At the ML-hybrid DFT (HSE06) level, CuSb₆O₈(SeO₄)₂ (space group P1̄) shows a clamped-ion dielectric permittivity ε(∞) of 4.18.
At the ML-DFT (r2SCAN) level, BaSi2Te5 (space group Fd-3m) shows a r2SCAN high-frequency relative permittivity of 7.21.
At the ML-PBEsol+U level, Na₄GaAlTa₂O₁₀ (space group Pmc2₁) shows a clamped-ion dielectric permittivity ε(∞) of 3.83.
According to ML-DFT (r2SCAN), SrSbO₂Cl (space group Cmcm) has a r2SCAN high-frequency relative permittivity of 3.78.
At the ML-HSE06, on the structure from r2SCAN level, K₃Sc₂RhO₆ (space group C2/m) shows an electronic contribution to the relative permittivity at the HSE06 level of 3.84.
According to ML-DFT (r2SCAN), KLiSi2O5 (space group P21) has a r2SCAN high-frequency relative permittivity of 2.39.
At the ML-DFT (r2SCAN) level, InBi₂O₄Cl (space group P4/mmm) shows a r2SCAN high-frequency relative permittivity of 5.17.
According to ML-r2SCAN and r2SCAN+rVV10, Gd2TiCd2Ag2S8 (space group C2/m) has a clamped-ion dielectric permittivity ε(∞) of 9.0.